Estimated by a model fitted to DFT

A Co–Na defect pair (Co_i–Na_Cd) in zinc blende CdTe (F-43m, #216) was studied in ML-predicted DFT-HSE06 (remark: shallow levels aren't counted), where its (+1/0) donor level above the valence band equals 0.53 eV. A Nb–Li defect pair (Nb_Cu–Li_Cu) in cuprite Cu2O was studied in ML-DFT-HSE06 (remark: shallow levels aren't counted), where its (+1/0) donor level above the valence band equals 1.65 eV. Within ML-predicted DFT-HSE06, Ga on Si's site next to interstitial Ni in 3C-SiC (F-43m) is found to have a complex binding energy for (Ga_Si-Ni_i)^{+1} from Ga_Si^{0} + Ni_i^{+1} (isolated defects minus complex) of 1.12 eV. Within estimated DFT-HSE06, a Ni–Na defect pair (Ni_i–Na_Mo) in 2H-MoS2 is found to have a complex binding energy for (Na_Mo-Ni_i)^{0} from Na_Mo^{-1} + Ni_i^{+1} (isolated defects minus complex) of 1.21 eV. Au on Si's site next to Sb on Ge's site in zinc-blende SiGe (F-43m) (an ordered alloy) was studied in surrogate DFT-HSE06 (remark: shallow levels aren't counted), where its (-1/-2) double acceptor level above the valence band equals 1.08 eV. Within ML-DFT-HSE06, a S–P defect pair (S_O–P_O) in β-Ga2O3 (C2/m, #12) (remark: shallow levels aren't counted) is found to have a (+3/+1) transition level above the valence band of 1.67 eV. N on O's site next to S on O's site in alpha-quartz GeO2 (P3121) was studied in estimated DFT-HSE06 (remark: shallow levels aren't counted), where its (+1/0) donor level above the valence band equals 3.05 eV. Within ML-predicted DFT-HSE06, a N–Ag defect pair (N_O–Ag_Sn) in rutile SnO2 (P42/mnm, #136) (remark: shallow levels aren't counted) is found to have an acceptor ionization energy (0/-1) of 1.91 eV. A Mo–Al defect pair (Mo_Hf–Al_Hf) in polar orthorhombic HfO2 (Pca21, #29) was studied in ML-estimated DFT-HSE06, where its complex binding energy for (Al_Hf-Mo_Hf)^{0} from Al_Hf^{-1} + Mo_Hf^{+1} (isolated defects minus complex) equals 0.39 eV. Within surrogate DFT-r2SCAN, Sn migration by the interstitial mechanism in Y3Al5O12 (Ia-3d) (garnet, charge +4) is found to have a migration barrier of 1.65 eV. Within estimated DFT-HSE06, a Ca–C defect pair (Ca_B–C_N) in c-BN is found to have a complex binding energy for Fermi energy at mid-gap (isolated defects minus complex) of -1.38 eV. W hopping between interstitial positions in zircon-type HfSiO4 (I41/amd, #141) (q=+4) was studied in ML-estimated DFT-HSE06, where its migration barrier equals 1.12 eV. A vacancy–Li defect pair (V_O–Li_Zr) in monoclinic ZrO2 was studied in ML-predicted DFT-HSE06, where its complex binding energy for (Li_Zr-V_O)^{-3} from Li_Zr^{-3} + V_O^{0} (isolated defects minus complex) equals 0.21 eV. A vacancy–Si defect pair (V_N–Si_Ga) in hexagonal GaN was studied in ML-estimated DFT-HSE06 (remark: shallow levels aren't counted), where its (+1/0) donor level above the valence band equals 2.63 eV. Within ML-predicted DFT-HSE06, a N–F defect pair (N_Sb–F_Sb) in zinc blende GaSb is found to have a complex binding energy for (F_Sb-N_Sb)^{+1} from F_Sb^{+1} + N_Sb^{0} (isolated defects minus complex) of 0.44 eV. F on P's site next to a vacancy of P in zinc-blende InP (F-43m) was studied in ML-estimated DFT-HSE06 (remark: shallow levels aren't counted), where its (+1/0) donor level above the valence band equals 1.11 eV.